{"formula": "Y3Al11VCo4", "sg": "P4mm", "xc": "ML-r²SCAN", "wavelength (dip in reflectance) [nm]": 476}
{"formula": "La2YTa5Ge6", "sg": "P4/mbm", "xc": "ML-r²SCAN", "wavelength (dip in reflectance) [nm]": 539}
{"formula": "AlZr2Ru", "sg": "Imm2", "xc": "ML-r²SCAN", "wavelength (dip in reflectance) [nm]": 464}
{"formula": "SmAlCu4In2", "sg": "P4/mmm", "xc": "ML-r²SCAN", "wavelength (dip in reflectance) [nm]": 499}
{"formula": "Sc4Au5", "sg": "Immm", "xc": "ML-r²SCAN", "wavelength (dip in reflectance) [nm]": 452}
{"formula": "LaAl4Cu11Pd3", "sg": "P4/mmm", "xc": "ML-r²SCAN", "wavelength (dip in reflectance) [nm]": 442}
{"formula": "Mg8Al2Ir", "sg": "C2/m", "xc": "ML-r²SCAN", "wavelength (dip in reflectance) [nm]": 606}
{"formula": "Ba6Sr3Zn", "sg": "P21/m", "xc": "ML-r²SCAN", "wavelength (dip in reflectance) [nm]": 479}
{"formula": "VWRe2", "sg": "Fm-3m", "xc": "ML-r²SCAN", "wavelength (dip in reflectance) [nm]": 502}
{"formula": "Y3ThFe8", "sg": "R3m", "xc": "ML-r²SCAN", "wavelength (dip in reflectance) [nm]": 455}
{"formula": "SrRhSi", "sg": "P4/nmm", "xc": "ML-r²SCAN", "wavelength (dip in reflectance) [nm]": 441}
{"formula": "NbZn3Mg2", "sg": "P4/mmm", "xc": "ML-r²SCAN", "wavelength (dip in reflectance) [nm]": 551}